potassium bromate (KBrO₃) [R3m] by ML-r2SCAN → mh* 1.67 mₑ
a-Hf-Ta-O (cation ratio Hf:Ta = 97:3) by ML-r²SCAN+rVV10 (remark: a learned potential made the glass) → density 9.51 g/cm3
Sc3HfCu8 [P4/mmm] by ML-r2SCAN → formation energy -0.19 eV per atom
As₈Se₉₂ glass by ML-r²SCAN+rVV10 (remark: a learned potential made the glass) → formation energy 0.08 eV per atom
skutterudite iridium triarsenide by ML-r2SCAN → mh* 0.129 mₑ
zirconium (Zr) [P6₃/mmc], dilute-limit Cu incorporation by ML-r2SCAN → solution energy relative to the elemental solute 0.58 eV
SnO (001) [P4/nmm] covered by PbTe (100) [Fm-3m] by ML-r²SCAN+rVV10 (remark: this method failed a lab check) → interfacial work of separation 0.32 J/m²
MgBe₄S₅ [I-4] by ML-r2SCAN → bulk modulus B 87 GPa
Ti₀.₇₃B₀.₁₆Zr₀.₁₁OxNy glass (N/(N+O) = 0.3) by ML-r²SCAN+rVV10 (remark: a learned potential made the glass) → formation energy -2.63 eV per atom
ZnGa₂O₄ (110) [Fd-3m] on CuAlTe₂ (103) [I-42d] by ML-r²SCAN+rVV10 with HSE06 band edges → valence band offset (ZnGa₂O₄ relative to CuAlTe₂) -3.30 eV
KRb₃Co₄F₁₂ [Pm-3m] by ML-r²SCAN+U and HSE06 → ion-clamped dielectric constant 2.30
Ca (111)–SiO₂ (001) (α-cristobalite structure) interface by ML-r²SCAN+rVV10 (remark: this method failed a lab check) → interfacial work of separation 2.65 J/m²